Ge4PPtSb2 in P2/m, #10 by ML-r2SCAN+rVV10 → density 7.19 g/cm³
O32Sc8V7W in P1, #1 by ML-r²SCAN → density 4.34 g/cm³
TiMg3F9 in P21/m by ML-r²SCAN → density 3.21 g/cm³
Br6KScSr in P-31c, #163 by ML-r2SCAN+rVV10 → density 3.38 g/cm³
B8Bi7Cr8Ni8Se in Pmmm, #47 by ML-r²SCAN → density 9.09 g/cm³
Ca6HgMn4O15 in R32, #155 by ML-r2SCAN+U → density 4.84 g/cm³
TaPtB in Cmcm by ML-PBEsol → density 17.2 g/cm³
Sc4NiPt2Hf in R-3m by ML-r²SCAN → density 9.2 g/cm³
Al2Fe6Ga3Nb in P2/m, #10 by ML-r²SCAN → density 7.35 g/cm³
KMn(PO4)(OF) in P-1 by ML-r2SCAN+U → density 3.07 g/cm³
Au2Cr4S6SeTe2 in P2/c, #13 by ML-r²SCAN → density 5.88 g/cm³
Au2Ga2Sn in P4_2/mnm, #136 by ML-r²SCAN → density 10.8 g/cm³
MgTiNiPt in F-43m by ML-PBEsol → density 9.6 g/cm³
C4Hf3SbScTh2 in P-62m, #189 by ML-r²SCAN → density 10.4 g/cm³
S4SnSr2 in Cmmm, #65 by ML-r2SCAN+rVV10 → density 3.65 g/cm³
Ti6B3S2 in Cccm by ML-r²SCAN → density 4.53 g/cm³
Ag5CaGa in Pnma, #62 by ML-r²SCAN → density 7.88 g/cm³
LaAuF6 in P4/mnc by ML-r2SCAN+rVV10 → density 5.69 g/cm³
GeHf3N2Pb in C2/m, #12 by ML-r²SCAN → density 11.4 g/cm³
Ge15SbZr48 in P1, #1 by ML-r²SCAN → density 6.86 g/cm³
FeVTaO6 in P42nm by ML-HSE06 → density 6.64 g/cm³
O4VMn5 in P4/mmm by ML-r²SCAN → density 5.49 g/cm³
Fe7N7Si2Ti22 in Cc, #9 by ML-r²SCAN → density 5.49 g/cm³
Co5GeH13Y3 in P-4m2, #115 by ML-r²SCAN → density 5.78 g/cm³
K3Rb3S6Si2 in I4/mmm, #139 by ML-r2SCAN+rVV10 → density 2.59 g/cm³
Pd6Ag5S in Immm by ML-r2SCANh → density 10.6 g/cm³
B2FeMg2 in Cmmm, #65 by ML-r²SCAN → density 3.45 g/cm³
NTi2Zn2 in P-1, #2 by ML-r²SCAN → density 6.06 g/cm³
Fe8Ga2Ir8Nb3Ta3 in P-3m1, #164 by ML-r²SCAN → density 14.4 g/cm³
CsO5Sr2U in Immm, #71 by ML-r²SCAN → density 6.18 g/cm³
Cs2DyScS4 in P-3m1 by ML-r2SCAN+rVV10 → density 4.63 g/cm³
F2Ni4O7Si2 in Imm2, #44 by ML-r2SCAN+rVV10 → density 4.79 g/cm³